Calculated results with some random noise added

approximate HSE06 run on monoclinic Ga2O3, F–O defect pair (F_O–O_i) (remark: F_O–O_i(-1) has rearranged away from the named sites) finished: complex binding energy (energy cost of separating the pair) for EF = Ev + Eg/2 = 0.07 eV
approximate HSE06 run on 4H-SiC, B–vacancy defect pair (B_Si–Va_Si) (remark: B_Si–v_Si can rearrange into a lower defect) finished: double acceptor level (-/2-) below Ec = 1.38 eV